Machine-learning estimates, not calculations

We ran ML-predicted HSE06 hybrid DFT on the complex formed by interstitial lithium and hafnium-site silver in baddeleyite-type HfO2 and found that its E_bind for Ag_Hf′′′ + Li_i^{•} → (Ag_Hf–Li_i)′′ (positive if bound) is 1.61 eV.
We ran estimated HSE06 hybrid DFT on the complex formed by lanthanum-site tin and lanthanum-site silicon in hexagonal La2O3 (space group P-3m1, trigonal) (remark: shallow levels aren't counted) and found that its E(2+/0) - E_VBM is 3.51 eV.
When P on Si's site next to interstitial Fe in β-Si3N4 (space group P63/m) is calculated with ML-HSE06 hybrid DFT (remark: shallow levels aren't counted), the E(2+/+) - E_VBM is 2.11 eV.
When the complex formed by interstitial cobalt and beryllium-site cadmium in wurtzite BeO is calculated with surrogate HSE06 hybrid DFT (remark: shallow levels aren't counted), the E(3+/2+) - E_VBM is 0.57 eV.
We ran estimated r2SCAN meta-GGA on I migration by the vacancy mechanism in ZrO2 (space group P42/nmc) (tetragonal, on O's site, paired with a vacancy of O, charge +3) and found that its migration barrier is 2.73 eV.
We ran ML-predicted HSE06 hybrid DFT on the complex formed by zinc-site gallium and zinc-site beryllium in ZnO and found that its E_bind for Be_Zn^{×} + Ga_Zn^{•} → (Be_Zn–Ga_Zn)^{•} (positive if bound) is -0.01 eV.
When the complex formed by interstitial fluorine and potassium on a lattice site in Ge is calculated with ML-predicted HSE06 hybrid DFT, the E_bind for K_Ge^{×} + F_i^{•} → (K_Ge–F_i)^{•} (positive if bound) is 1.41 eV.
When H_i diffusion in InP (q=-1) is calculated with ML-predicted r2SCAN meta-GGA, the migration barrier is 1.11 eV.
When Cu on Si's site next to Si on Hf's site in HfSiO4 (space group I41/amd) is calculated with ML-HSE06 hybrid DFT (remark: shallow levels aren't counted), the E(3-/4-) - E_VBM is 6.29 eV.
When the complex formed by interstitial nickel and a silicon vacancy in 4H-SiC is calculated with ML-HSE06 hybrid DFT, the E_bind for neutral pair from neutral constituents (positive if bound) is 3.08 eV.
We ran ML-predicted HSE06 hybrid DFT on Cd on Zn's site next to Hf on In's site in InGaZnO4 (space group P2/m) (an ordered alloy) and found that its E_bind for neutral pair from neutral constituents (positive if bound) is 0.13 eV.
When the complex formed by cerium-site zirconium and cerium-site scandium in fluorite CeO2 is calculated with ML-HSE06 hybrid DFT, the E_bind for neutral pair from neutral constituents (positive if bound) is 0.38 eV.
We ran ML-predicted HSE06 hybrid DFT on the complex formed by molybdenum-site rhenium and molybdenum-site barium in 2H-MoS2 (space group P63/mmc, hexagonal) and found that its E_bind for Ba_Mo′′ + Re_Mo^{•} → (Ba_Mo–Re_Mo)′ (positive if bound) is 0.97 eV.
We ran ML-HSE06 hybrid DFT on Te on O's site next to a vacancy of O in bixbyite In2O3 (space group Ia-3) (remark: shallow levels aren't counted) and found that its E_CBM - E(8+/6+) is 2.46 eV.
We ran ML-HSE06 hybrid DFT on the complex formed by the oxygen self-interstitial and hafnium-site copper in monoclinic ordered Hf0.5Zr0.5O2 (space group Pc, monoclinic) (ordered mixed crystal) (remark: shallow levels aren't counted) and found that its E(4-/5-) - E_VBM is 3.19 eV.
We ran ML-estimated HSE06 hybrid DFT on interstitial Fe next to interstitial H in wurtzite GaN (space group P63mc) (remark: shallow levels aren't counted) and found that its E(+/0) - E_VBM is 2.36 eV.
We ran surrogate HSE06 hybrid DFT on the complex formed by interstitial carbon and gallium-site aluminum in beta-Ga2O3 (space group C2/m, monoclinic) and found that its E_bind for EF = Ev + Eg/2 (positive if bound) is 0.07 eV.
When the complex formed by interstitial manganese and germanium on a lattice site in cubic diamond (C) is calculated with ML-estimated HSE06 hybrid DFT, the E_bind for neutral pair from neutral constituents (positive if bound) is 0.57 eV.
When Ge_i diffusion in zincblende BN (space group F-43m, cubic) (q=+2) is calculated with ML-estimated r2SCAN meta-GGA, the migration barrier is 2.64 eV.
When the complex formed by an arsenic vacancy and gallium-site tungsten in GaAs is calculated with ML-HSE06 hybrid DFT (remark: shallow levels aren't counted), the E(0/-) - E_VBM is 1.06 eV.
We ran ML-estimated HSE06 hybrid DFT on the complex formed by aluminum-site sodium and oxygen-site carbon in corundum (Al2O3) and found that its E_bind for neutral pair from neutral constituents (positive if bound) is 6.01 eV.
We ran surrogate HSE06 hybrid DFT on the complex formed by aluminum-site zirconium and aluminum-site niobium in AlN and found that its E_bind for neutral pair from neutral constituents (positive if bound) is 1.05 eV.
We ran ML-HSE06 hybrid DFT on Al on Sn's site next to K on Sn's site in α-SnO (space group P4/nmm) (remark: shallow levels aren't counted) and found that its E(0/2-) - E_VBM is 0.56 eV.
We ran surrogate r2SCAN meta-GGA on Ge_i diffusion in zincblende BAs (space group F-43m, cubic) (q=+1) and found that its migration barrier is 1.53 eV.
When the complex formed by interstitial beryllium and sulfur-site nitrogen in 2H-WS2 (space group P63/mmc, hexagonal) is calculated with estimated HSE06 hybrid DFT, the E_bind for N_S′ + Be_i^{••} → (N_S–Be_i)^{•} (positive if bound) is 2.4 eV.
We ran ML-r2SCAN meta-GGA on F migration by the interstitial mechanism in TiO2 (space group I41/amd) (anatase, charge -1) and found that its migration barrier is 0.61 eV.
We ran surrogate HSE06 hybrid DFT on Pd_i diffusion in AlAs (q=0) and found that its migration barrier is 0.37 eV.
We ran ML-predicted HSE06 hybrid DFT on the complex formed by interstitial sodium and germanium-site tungsten in argutite (GeO2) and found that its E_bind for W_Ge^{×} + Na_i^{•} → (W_Ge–Na_i)^{•} (positive if bound) is 0.23 eV.
When diffusion of tantalum-site oxygen via tantalum vacancies in bcc Ta (space group Im-3m, cubic) is calculated with ML-estimated r2SCAN meta-GGA, the migration barrier is 1.05 eV.
We ran ML-predicted HSE06 hybrid DFT on Re on Ga's site next to Ti on Ga's site in zinc-blende GaP (space group F-43m) and found that its E_bind for Re_Ga^{••} + Ti_Ga^{•} → (Re_Ga–Ti_Ga)^{•••} (positive if bound) is -0.62 eV.
When the complex formed by interstitial nitrogen and silicon-site carbon in alpha-quartz SiO2 is calculated with surrogate HSE06 hybrid DFT, the E_bind for C_Si^{×} + N_i^{×} → (C_Si–N_i)^{×} (positive if bound) is 1.27 eV.
We ran ML-predicted HSE06 hybrid DFT on the complex formed by gallium-site sodium and gallium-site manganese in CuAu-I ordered In0.5Ga0.5As (space group P-4m2, tetragonal) (ordered mixed crystal) and found that its E_bind for Mn_Ga^{×} + Na_Ga^{×} → (Mn_Ga–Na_Ga)^{×} (positive if bound) is 0.23 eV.